Machine-learning estimates, not calculations

ML-r2SCAN+rVV10 gives AlInAs2(001) [zincblende (100)] on SrTiN2(001) a W_sep of 0.88 J/m2.
ML-r2SCAN+rVV10 gives hexagonal CdSe(10-10) on cubic GeTe(111) a W_sep of 0.66 J/m2.
ML-r2SCAN+rVV10 predicts that TiN(100) on PtAl(100) has a W_sep of 1.72 J/m2.
ML-r2SCAN+rVV10 gives I4/mmm Rb2HgO2(001) on Pnnm RuP2(101) a W_sep of 0.38 J/m2.